Q: What does ML-DFT (r2SCAN) give for Sr2ScCu4In3 (P-4m2)?
A: The formation energy is -0.24 eV per atom.

Task: estimate the ML-DFT (r2SCAN) result for K₄MgCrMo₂O₁₂ (P3̄) (for T = 300 K).
Answer: κ_lat without phonon-isotope scattering 0.94 W/(m·K)

Q: What does ML-HSE06+SOC give for the In₀.₀₆₂₅Al₀.₉₃₇₅As₀.₄₃₇₅P₀.₅₆₂₅/Ga₀.₅In₀.₅P interface, strained to GaAs (001) (remark: this method failed a lab check)?
A: The conduction band lineup (In₀.₅Ga₀.₅P measured from In₀.₀₆₂₅Al₀.₉₃₇₅As₀.₄₃₇₅P₀.₅₆₂₅) is 0.24 eV.

Q: What does ML-r2SCAN+rVV10 with HSE06 band edges give for the V_Se defect in ordered Mg₀.₅Cd₀.₅Se (Cm) (under the most favorable growth conditions for the defect) (remark: further charges may be stable)?
A: The formation energy with the Fermi level at midgap is 1.77 eV.